Estimates for ideal, clean interfaces

Within ML-r2SCAN+rVV10, the Fm3̄m MgO(100)/I4/mmm Rb₂HgO₂(101) interface is found to have a W_sep of 0.48 J m-2.

the R3̄m KPrTe₂(0001)/R3̄m LiRhO₂(0001) interface was studied in ML-r2SCAN+rVV10, where its W_sep equals 0.9 J m-2.